Surrogate-model predictions

ML-estimated r²SCAN+rVV10 predicts that P21/c MoO2(100) on Fm-3m Ir(111) has an ideal work of separation of 2.29 J/m^2.
ML-estimated r²SCAN+rVV10 gives CdP2(110) (Pna21) grown on Lu2WO6(100) (P2/c) an ideal work of separation of 1.15 J/m^2.
ML-estimated r²SCAN+rVV10 predicts that HfSiO4(100) (I41/amd) grown on Te(10-10) (P3121) has an ideal work of separation of 0.33 J/m^2.
ML-estimated r²SCAN+rVV10 gives MgAu(100) (Pm-3m) grown on Ni2B(211) (I4/mcm) an ideal work of separation of 3.15 J/m^2.
ML-estimated r²SCAN+rVV10 gives Pnma SrCaGe(100) on Fm-3m SrS(100) an ideal work of separation of 0.62 J/m^2.
ML-estimated r²SCAN+rVV10 predicts that LiC(101) (Immm) grown on KTbS2(10-11) (R-3m) has an ideal work of separation of 0.42 J/m^2.
ML-estimated r²SCAN+rVV10 gives Pa(101) (I4/mmm) grown on InAs(110) (F-43m) (remark: this method failed a lab check: work of separation) an ideal work of separation of 2.18 J/m^2.
ML-estimated r²SCAN+rVV10 gives P63/mmc Zr(0001) on P42/mnm TaO2(110) an ideal work of separation of 3.25 J/m^2.
ML-estimated r²SCAN+rVV10 predicts that Si(100) (Fd-3m) grown on La2TiO5(100) (Pnma) has an ideal work of separation of 2.19 J/m^2.
ML-estimated r²SCAN+rVV10 predicts that Pt6Si5(001) (P21/m) grown on Pb(111) (Fm-3m) has an ideal work of separation of 2.16 J/m^2.
ML-estimated r²SCAN+rVV10 gives I4/mmm CaO2(001) on P63mc AlN(11-20) an ideal work of separation of 0.87 J/m^2.
ML-estimated r²SCAN+rVV10 gives P63/mmc Tc(10-10) on P-31m InSiTe3(0001) (remark: this method failed a lab check: work of separation) an ideal work of separation of 1.86 J/m^2.
ML-estimated r²SCAN+rVV10 gives Nb3Sn(100) (Pm-3n) grown on YSi2(001) (I41/amd) an ideal work of separation of 3.09 J/m^2.
ML-estimated r²SCAN+rVV10 gives Zr3O(0001) (R-3c) grown on Ta5Si3(110) (I4/mcm) an ideal work of separation of 4.11 J/m^2.
ML-estimated r²SCAN+rVV10 predicts that NaInS2(10-14) (R-3m) grown on AlP(100) (F-43m) has an ideal work of separation of 1.06 J/m^2.
ML-estimated r²SCAN+rVV10 gives LaCuOS(001) (P4/nmm) grown on CuAlO2(01-12) (R-3m) an ideal work of separation of 0.85 J/m^2.